Machine-learning estimates for possibly hypothetical materials (not simulated directly):

We ran ML-r²SCAN on BeCu on CdTe(001) and found that its specific interfacial energy is 1.25 J m⁻².

When Co2Si/ZnTe (001) is calculated with ML-r²SCAN, the specific interfacial energy is 1.71 J m⁻².

When ZrFe2/Si (100), with In segregation is calculated with ML-r²SCAN, the specific interfacial energy is 1.40 J m⁻².

We ran ML-r²SCAN on TiS on AlGaN2(0001) and found that its specific interfacial energy is -0.13 J m⁻².

We ran ML-r²SCAN on MnSi/ZnSe (001) and found that its specific interfacial energy is 2.22 J m⁻².

We ran ML-r²SCAN on Hf5Sn3/c-BN (001) and found that its specific interfacial energy is 2.83 J m⁻².

When ErZn12/SiGe (100) is calculated with ML-r²SCAN, the specific interfacial energy is 0.84 J m⁻².

We ran ML-r²SCAN on Sc5Si3/AlGaN2 (0001) and found that its specific interfacial energy is -0.57 J m⁻².

When ZrGe/ZnS (110) is calculated with ML-r²SCAN, the specific interfacial energy is -0.15 J m⁻².

We ran ML-r²SCAN on Ti2Cu3/GaSb (110) and found that its specific interfacial energy is 0.14 J m⁻².

We ran ML-r²SCAN on LaS on Cd2SeTe(110) and found that its specific interfacial energy is -0.19 J m⁻².

We ran ML-r²SCAN on TaNi2 on InP(110) and found that its specific interfacial energy is 0.72 J m⁻².

We ran ML-r²SCAN on Hf2Pd on AlN(10-10) and found that its specific interfacial energy is 1.48 J m⁻².

We ran ML-r²SCAN on LaSi on GaN(0001) and found that its specific interfacial energy is 0.74 J m⁻².

We ran ML-r²SCAN on ScSb/InAs (100) and found that its specific interfacial energy is 0.03 J m⁻².

We ran ML-r²SCAN on Fe3Si/Si (111), with As segregation and found that its specific interfacial energy is 1.50 J m⁻².

When Ti3Pd5 on Si(001), with segregated Al is calculated with ML-r²SCAN, the specific interfacial energy is 0.09 J m⁻².

We ran ML-r²SCAN on Ni4B3/GaSb (100) and found that its specific interfacial energy is 1.04 J m⁻².

We ran ML-r²SCAN on Ni3Ge on ZnO(10-10) and found that its specific interfacial energy is 1.54 J m⁻².

We ran ML-r²SCAN on TiRh3/CdZnTe2 (001) and found that its specific interfacial energy is 0.68 J m⁻².

We ran ML-r²SCAN on ErPt2/GaAs (100) and found that its specific interfacial energy is 0.44 J m⁻².

We ran ML-r²SCAN on ZrNi3/BeTe (110) and found that its specific interfacial energy is 0.89 J m⁻².

We ran ML-r²SCAN on TaTe2/Ga2AsSb (001) and found that its specific interfacial energy is 0.63 J m⁻².

We ran ML-r²SCAN on VPd3/In2AsP (110) and found that its specific interfacial energy is 0.06 J m⁻².